Output of a DFT surrogate (not simulated directly)

| formula | symmetry | method | volume [Å3/atom] |
|---|---|---|---|
| PdMgTe2 | P4/mmm, no. 123 | ML-r2SCAN+rVV10 | 23.6 |
| Ta3V2Mo | C2/m, no. 12 | ML-r2SCAN meta-GGA | 16.2 |
| WBi2Cs3I4Cl8 | P3m1, no. 156 | ML-r2SCAN+rVV10 | 36.0 |
| SbAl | Cmc21 | ML-r2SCAN+rVV10 | 29.3 |
| ordered Ti0.875Zr0.125O2 | P1, no. 1 | ML-r2SCAN meta-GGA | 10.5 |
| SrMgSiAu2S7 | P-6c2, no. 188 | ML-HSE06 hybrid DFT | 23.9 |
| Sr2PdS | P4mm | ML-r2SCAN+rVV10 | 27.5 |
| Cu10ZrY | Pmmm, no. 47 | ML-r2SCAN meta-GGA | 14.0 |
| Cu4Pd5Ti2Si | C2/m, no. 12 | ML-r2SCAN meta-GGA | 13.6 |
| Sn15Hf8HgO32 | Cm, no. 8 | ML-r2SCANh | 16.1 |
| AgCs3 | P63/mcm, no. 193 | ML-r2SCAN meta-GGA | 51.6 |
| C18H12CuIN6Ga2 | P-1, no. 2 | ML-r2SCAN+rVV10 | 11.9 |
| ordered CaTe0.5S1.5 | P-3m1, no. 164 | ML-r2SCAN meta-GGA | 25.3 |
| Cu11Na2As4PS19 | Pm, no. 6 | ML-r2SCAN meta-GGA | 19.1 |
| Cd2AgTlS4 | P2221, no. 17 | ML-r2SCAN+rVV10 | 25.2 |
| SnPd2Ca8 | C2/m, no. 12 | ML-r2SCAN meta-GGA | 30.9 |